Note: every value here is a machine-learned estimate of the named method's result; none was calculated or measured. Some random noise has been added.

Result for an interface holding B impurities at 2.0e14 cm⁻² between TiN(001) and TaN-ended Ta2N(-12-11) (ε-Fe2N structure) (remark: not checked against measurements), ML-r2SCAN level, relaxed work of separation: 2.9 J/m2.
The segregation energy (minimum dopant energy over interface sites minus its energy within the semiconductor) for Sc at an interstitial site at the Si(110) face beneath a layer of HfZn2 (remark: an idealized interface), according to ML-r2SCAN, is -2.1 eV.
The predicted complex binding energy (sum of the two neutral formation energies minus that of the neutral pair) for one Cl atom in an interstitial position paired with substitutional P on the O site at nearest-neighbour distance in BeO (P63mc), using ML-HSE06, is about 3.6 eV.
The entry for one N atom in an interstitial position at the interface that SiGe(001) forms with amorphous Si0.6Ca0.4O1.16N0.29 (remark: an idealized interface; a learned potential made the glass) records the ML-r2SCAN segregation energy (best interface site versus semiconductor bulk, negative values favour pile-up) as -0.5 eV.
The short answer is that the ML-r2SCAN relaxed film-substrate work of separation for the Cr(110)/sinoite-type Si2N2O(110) stack with O at a dose of 1.3e15 cm^-2 between the layers (remark: not checked against measurements) is 1.0 J/m².
Here the pair dissociation energy (energy needed to split the neutral pair into isolated neutral defects) for a defect pair in zinc-blende GaAs with an interstitial Co atom next to the Pd_Ga substitutional defect is given by ML-HSE06 as 0.8 eV.
We consider Cu(001) on V2C(111) (ζ-Fe2N structure) with 2.2 atoms/nm² of Zr where the two meet (remark: not checked against measurements), for which the ML-r2SCAN work of separation (relaxed separated slabs minus the joined interface, per unit area, with the impurity on its preferred side) is 3.2 J/m2.
Method: ML-HSE06; property: pair dissociation energy (energy needed to split the neutral pair into isolated neutral defects); structure: a single Zr atom replacing Mg and one Sr atom in place of a host Mg atom in adjacent positions in the MgO lattice; value: 0.5 eV.
